Machine-learning estimates, not calculations

| compound | symmetry | case | functional | remark | result |
|---|---|---|---|---|---|
| orthorhombic Si2N2O | No. 36 | diffusion of interstitial Zn, orthorhombic, q=+1 | estimated r²SCAN | - | migration barrier 0.46 eV |
| bixbyite In2O3 | - | Na interstitial defect complexed with Lu incorporated on the In sublattice | estimated HSE | - | binding energy of the complex (positive means attraction) for Lu(In)[0] + Na(i)[1+] -> (Lu(In)-Na(i))[1+] 0.02 eV |
| anatase (TiO2) | - | Sc incorporated on the Ti sublattice complexed with Ga incorporated on the Ti sublattice | estimated HSE | - | binding energy of the complex (positive means attraction) for Ga(Ti)[0] + Sc(Ti)[0] -> (Ga(Ti)-Sc(Ti))[0] 0.6 eV |
| alpha-Al2O3 | No. 167 | Cu interstitial defect complexed with Hf incorporated on the Al sublattice | ML-estimated HSE | - | binding energy of the complex (positive means attraction) for Hf(Al)[1-] + Cu(i)[1+] -> (Hf(Al)-Cu(i))[0] 2.08 eV |
| h-BN | P63/mmc | Sr on B's site next to Ti on B's site | ML-predicted HSE | - | binding energy of the complex (positive means attraction) for Sr(B)[1-] + Ti(B)[1-] -> (Sr(B)-Ti(B))[2-] 0.4 eV |
| cubic Y2O3 | No. 206 | vacancy on the O sublattice complexed with Mo incorporated on the Y sublattice | surrogate HSE | shallow levels aren't counted | E(0/1-) - E_VBM 4.72 eV |
| 2H-MoS2 | - | vacancy on the Mo sublattice complexed with Nb incorporated on the Mo sublattice | estimated HSE | - | binding energy of the complex (positive means attraction) for Nb(Mo)[1-] + V(Mo)[0] -> (Nb(Mo)-V(Mo))[1-] 0.21 eV |
| hexagonal GaN | - | Zn incorporated on the Ga sublattice complexed with Cd incorporated on the Ga sublattice | surrogate HSE | shallow levels aren't counted | E(1-/2-) - E_VBM 1.23 eV |
| zinc-blende ZnTe | - | C interstitial defect complexed with O incorporated on the Te sublattice | surrogate HSE | - | binding energy of the complex (positive means attraction) for EF at the CBM 0.79 eV |
| SiC | P63mc | Zn migration by the vacancy mechanism, 4H, on Si's site, paired with a vacancy of Si, charge -2 | ML-estimated r²SCAN | - | migration barrier 3.68 eV |
| monoclinic ZrO2 | No. 14 | Fe interstitial defect complexed with Ge incorporated on the Zr sublattice | ML-HSE | - | binding energy of the complex (positive means attraction) for neutral defects 0.85 eV |
| Si-I | - | Sb substitutional complexed with an Ag substitutional | estimated HSE | shallow levels aren't counted | E(0/1-) - E_VBM 0.79 eV |
| monoclinic ordered Hf0.5Zr0.5O2 | No. 7 | F interstitial defect complexed with Ta incorporated on the Hf sublattice, alloy with ordered site occupancy | ML-estimated HSE | shallow levels aren't counted | E(0/1-) - E_VBM 4.74 eV |
| cubic ordered Si0.5Ge0.5 | No. 216 | diffusion of interstitial C, ordered zinc-blende, q=-2 | estimated r²SCAN | - | migration barrier 0.95 eV |
| zinc-blende GaAs | - | Co interstitial defect complexed with Cl incorporated on the As sublattice | surrogate HSE | - | binding energy of the complex (positive means attraction) for Cl(As)[2+] + Co(i)[1+] -> (Cl(As)-Co(i))[3+] -0.61 eV |
| zinc-blende ZnS | No. 216 | Sr incorporated on the Zn sublattice complexed with In incorporated on the Zn sublattice | surrogate HSE | - | binding energy of the complex (positive means attraction) for neutral defects -0.01 eV |
| wurtzite AlN | P63mc | B on Al's site next to Br on N's site | ML-predicted HSE | shallow levels aren't counted | E(2+/0) - E_VBM 4.23 eV |
| wurtzite BeO | No. 186 | F interstitial defect complexed with Ag incorporated on the Be sublattice | estimated HSE | - | binding energy of the complex (positive means attraction) for EF at midgap 0.08 eV |
| tetragonal HfSiO4 | No. 141 | Ni interstitial defect complexed with a C interstitial defect | surrogate HSE | shallow levels aren't counted | E(2+/1+) - E_VBM 2.89 eV |
| alpha-quartz SiO2 | P3221 | interstitial Li next to interstitial O | estimated HSE | - | binding energy of the complex (positive means attraction) for EF at the VBM -0.88 eV |
| cubic BAs | No. 216 | Si incorporated on the B sublattice complexed with Ba incorporated on the B sublattice | ML-estimated HSE | shallow levels aren't counted | E(1+/0) - E_VBM 0.73 eV |
| rutile GeO2 | No. 136 | Y incorporated on the Ge sublattice complexed with Cl incorporated on the O sublattice | ML-estimated HSE | shallow levels aren't counted | E(2+/1+) - E_VBM 0.07 eV |
| cubic Ge | No. 227 | diffusion of interstitial K, diamond-cubic, q=+1 | ML-r²SCAN | - | migration barrier 1.28 eV |
| HfO2 | Pca21 | N migration by the interstitial mechanism, polar orthorhombic, charge +1 | ML-estimated HSE | - | migration barrier 1.47 eV |